Sc2Ti25B2Se17 (I41/amd); ML-DFT-r2SCAN; modulus of elasticity in shear: 65 GPa
Hf<sub>3</sub>Sb (P6<sub>3</sub>22); ML-r2SCAN+rVV10; modulus of elasticity in shear: 55 GPa
Lu<sub>2</sub>Se<sub>2</sub>S (R3m); ML-r2SCAN+rVV10; modulus of elasticity in shear: 22.8 GPa
CaPd<sub>2</sub>Zn<sub>3</sub> (Cmcm); ML-DFT-r2SCAN; modulus of elasticity in shear: 27.3 GPa
Ga2SnSb (I-42d); ML-r2SCAN+rVV10; modulus of elasticity in shear: 14.0 GPa
SrLaTeSe (R3m); ML-r2SCAN+rVV10; modulus of elasticity in shear: 29.9 GPa
CsAg<sub>2</sub>FeO<sub>3</sub> (Pnma); ML-DFT-r2SCAN; modulus of elasticity in shear: 15.0 GPa
YZn<sub>8</sub>Cr<sub>2</sub>B<sub>6</sub>Ir (Cmcm); ML-DFT-r2SCAN; modulus of elasticity in shear: 94 GPa
Cd<sub>3</sub>BeS<sub>4</sub> (P-43m); ML-r2SCAN+rVV10; modulus of elasticity in shear: 23.2 GPa
Ga<sub>6</sub>SnTe<sub>10</sub> (C2); ML-DFT-r2SCAN; modulus of elasticity in shear: 14.8 GPa
Al5Cr3SeO12F7 (C2); ML-r2SCAN+rVV10; modulus of elasticity in shear: 70 GPa
Hg<sub>2</sub>NiMoN (P4/mmm); ML-DFT-r2SCAN; modulus of elasticity in shear: 56 GPa
CeBiGa (P6<sub>3</sub>/mmc); ML-DFT-r2SCAN; modulus of elasticity in shear: 35.3 GPa
LuNi<sub>8</sub>Pt<sub>6</sub> (R-3m); ML-DFT-r2SCAN; modulus of elasticity in shear: 85 GPa
Sc<sub>2</sub>Ir<sub>3</sub>Si (R-3m); ML-DFT-r2SCAN; modulus of elasticity in shear: 93 GPa
Cu(AsO<sub>3</sub>)<sub>2</sub> (I4<sub>1</sub>/a); ML-r2SCAN+U; modulus of elasticity in shear: 62 GPa